Calculated results with some random noise added

[approximate HSE06] wurtzite GaN, single S atom replacing N immediately neighbouring the V_N defect (remark: S_N–v_N(+4) may not be converged; at or just beyond a band edge in HSE06): +4/+2 ionization level above the VBM = 0.37 eV
[approximate HSE06] polar orthorhombic HfO2, O vacancy paired with the Sc_Hf substitutional defect at nearest-neighbour distance: thermodynamic +1/0 level above the valence band = 4.2 eV
[approximate HSE06] fluorite CaF2, extra, interstitial H atom paired with a H atom at an interstitial site: binding energy (positive if they attract) (H_i(+1) + H_i(+1) → H_i–H_i(+2)) = -0.88 eV
[approximate HSE06] 4H-SiC [P63mc], C interstitial beside substitutional Si on the C sublattice (remark: Si_C–C_i(+4) has rearranged away from the named sites; Si_C–C_i(+4) may not be converged): binding energy (positive if they attract) (Si_C(+1) + C_i(+2) + h⁺ → Si_C–C_i(+4)) = 5.25 eV
[approximate HSE06] silicon, Al on the Si site next to a vacant Si site: reaction energy gain for Al_Si(-1) + v_Si(+1) → Al_Si–v_Si(0) = 1.54 eV
[approximate HSE06] HfZrO4 [Pc], fluorine on the oxygen site next to scandium replacing a hafnium atom, an ordered alloy: binding energy for all-neutral constituents = 5.06 eV
[approximate HSE06] monoclinic ZrO2, Hf on Zr's site next to interstitial O: binding energy (positive if they attract) (between neutral defects) = -0.37 eV
[approximate HSE06] zinc-blende InP, V_P defect with Cd occupying one In site as its nearest neighbour: binding energy (positive if they attract) (Cd_In(-1) + v_P(+1) → Cd_In–v_P(0)) = 0.61 eV
[approximate r2SCAN] Si2N2O [Cmc21], vacancy-mediated carbon diffusion, orthorhombic, on N's site, paired with a vacancy of N, charge 0: activation energy for migration (along [0 0 1]) = 5.54 eV
[approximate HSE06] rutile SnO2, V_Sn vacancy (remark: v_Sn(-4) may not be converged; v_Sn can rearrange into a lower defect): ε(-3/-4) − E_V = 2.66 eV
[approximate HSE06] SiGe [F-43m], interstitial Fe diffusion, ordered zinc-blende, charge +1, unpaired electrons: 3 (remark: The search reached its limit of time before it had tried every likely hop, so a lower path is likelier than usual): activation energy for migration (in all three dimensions) = 0.3 eV
[approximate r2SCAN] rock-salt MgO, Cl on interstitial sites in charge state +1: energy barrier for diffusion (excluding formation) (in all three dimensions) = 1.92 eV
[approximate r2SCAN] GeO2 [P42/mnm], interstitial Cl atom, q = -1, rutile (remark: In r2SCAN a form with the displaced host atom further from the guest, or the host further rearranged, lies up to 0.3 eV below the lowest compact form): hopping barrier for long-range diffusion (along [0 0 1]) = 0.02 eV
[approximate HSE06] wurtzite ZnO, interstitial H in the first coordination shell of one Si atom in place of a host Zn atom: transition level below conduction band (+3/+1) = 0.66 eV
[approximate r2SCAN] Al2O3 [R-3c], Ar atom at an interstitial site in charge state 0, corundum (remark: The lowest form's or the saddle's largest moves, in the smaller cell and then in HSE06, add up to over 0.8 Å, so HSE06's value is less sure): hopping barrier for long-range diffusion (within the (0 0 1) plane) = 1.24 eV
[approximate r2SCAN] WS2, diffusing Hf interstitials with charge 0, bulk 2H (remark: In r2SCAN a form with the displaced host atom further from the guest, or the host further rearranged, lies up to 0.2 eV below the lowest compact form; If the spin changes on the way, to 2 unpaired electrons, the barrier in r2SCAN could be as low as 0.64 eV; If the spin changes on the way, to 2 unpaired electrons, the barrier in HSE06 could be as low as 0.69 eV): activation energy for migration (within the (0 0 1) plane) = 0.58 eV